None of the values below was calculated or measured; each is a machine-learned estimate of what the named method would yield. Some random noise has been added.

Evaluating the impurity-modified work of separation for AgMg(110) deposited over C at an areal density of 10.1 nm^-2 on ZrO2(111) (baddeleyite type) (remark: this method failed a lab check: a work of adhesion's change between two substrates) with ML-predicted r²SCAN+rVV10 gives 0.9 J m-2.
ML-predicted HSE06 predicts the complex binding energy (neutral pair from neutral constituents, positive means attraction) for P on Si's site next to interstitial Nb in diamond cubic Si (Fd-3m) to be about 0.6 eV.
For Sb_S-Si_W in 2H-WS2 (P63/mmc, #194), we find the ML-predicted HSE06 E_bind for neutral defects (isolated defects minus complex) to be 0.3 eV.
For Cu(001) on Al-ended 211 MAX-type V2AlC(0001) with Cr at 0.44 monolayer coverage trapped beneath the film (remark: this method has passed no lab check, and failed one on pairs that react), we find the ML-predicted r²SCAN+rVV10 relaxed adhesion energy (work per area to split the interface, minimized over which surface keeps the impurity) to be about 2.8 J m-2.
Within the ML-predicted HSE06 approximation, the total binding energy (energy released on assembling the neutral cluster from isolated neutral defects) for a vacant site bordered by two Sn and one Te in substitutional positions in diamond-cubic Ge (Fd-3m) takes the value 3.6 eV.
Applied to substitutional Ge on the Te site immediately neighbouring an added Na atom on top of the layer in 1L-MoTe2 (remark: all defects neutral), ML-predicted HSE06 gives the binding energy as 1.5 eV.
For the binding energy (positive if they attract) (between neutral defects) for the Sr–Ca complex (Sr_Si–Ca_Si) in beta-Si₃N₄, the ML-predicted HSE06 value is 1.57 eV.
The ML-predicted r2SCAN value of the relaxed film-substrate work of separation for the La(111)/CrB-type TaB(111) interface after the addition of H impurities at 9.8e14 cm⁻² (remark: not checked against measurements) is about 2.33 J m-2.
Density functional theory with ML-predicted r2SCAN puts the relaxed interfacial work of separation for an interface holding an amount of Cl equivalent to 0.46 ML between NiAl(110) and rock salt-type ZrC(001) (remark: not checked against measurements) at about 0.6 J m-2.
